# Estimates from a network trained on simulations for real and hypothetical materials

We ran ML-r2SCAN+rVV10 shifted to the HSE06 gap on C₁₉H₁₄BrNO₅ in P2₁ and found that its direct-transition absorption coefficient α(589 nm) is 0.0 per μm. When K3Hf2InBi2S11 in P-1 is calculated with ML-r2SCAN+rVV10 shifted to the HSE06 gap, the direct-transition absorption coefficient α(589 nm) is 0.0 per μm. We ran ML-r2SCAN+rVV10 shifted to the HSE06 gap on Te₁₆H₁₆N₂O in P-1 and found that its direct-transition absorption coefficient α(589 nm) is 23.3 per μm. When ZrK₂Se₂Te in C2/m is calculated with ML-r2SCAN shifted to the HSE06 gap, the direct-transition absorption coefficient α(589 nm) is 2.0 per μm.